ML-r²SCAN+U predicts that orthorhombic calcium tungsten oxide (Ca2WO4) [#71] has a universal elastic anisotropy (A_U) of 1.0. ML-r2SCAN meta-GGA gives V2O5 [P-1] a refractive index n of 2.3. ML-r²SCAN+U predicts that trigonal lithium gallium tungsten oxide (LiGaW3O8) [#156] has an atomic volume of 11 Å^3/atom. ML-r2SCAN meta-GGA predicts that Ca2PbO2S2 [C2/m] has an average phonon frequency ⟨ω⟩ of 236 1/cm. ML-r2SCAN meta-GGA predicts that TaCoPdIr [Pmmm] has an energy of formation including the spin-orbit interaction of -0.4 eV per atom. ML-r2SCAN meta-GGA gives Zr2MgAl [Fm-3m] an unscreened free-carrier plasma energy ħω_p of 3.6 eV. ML-HSE06 hybrid DFT gives hexagonal Gd3Y3Al2Hg2S14 [#173] an α_e of 75 Å³ per formula unit. ML-r2SCAN meta-GGA predicts that orthorhombic intermetallic Cd2AuAl [#63] has a luminous transmittance T_lum for a 10 nm thin film of 13 %. ML-r2SCAN meta-GGA predicts that orthorhombic Co5As2Pd10O4 [#72] has an imaginary part of the dielectric function at 633 nm of 18. ML-r2SCAN meta-GGA predicts that monoclinic La9Y3TlGa3O24 [#10] has a phonon free energy at 298 K of 20 meV per atom. ML-r2SCAN meta-GGA predicts that orthorhombic intermetallic Zr4PdPt [#65] has an atomic volume of 20 Å^3/atom. ML-r2SCAN meta-GGA gives Ca2Te2Pt3 [Cmcm] a resistivity × MFP along the best axis of 22 ×10⁻¹⁶ Ω m². ML-r²SCAN+rVV10 gives CaVOSe2 [C2/m] a magnetic polarization J of 0.15 T. ML-r²SCAN+rVV10 shifted to the HSE06 gap gives triclinic C16H12BrNO2 [#2] a V_d of 12. ML-r2SCAN meta-GGA predicts that MgMo6Ge6 [P6/mmm] has an imaginary part of the dielectric function at 633 nm of 20. ML-r2SCAN meta-GGA gives monoclinic uranium osmium silicide (U2Os3Si5) [#15] a λ × ρ_0 of 57 ×10⁻¹⁶ Ω m².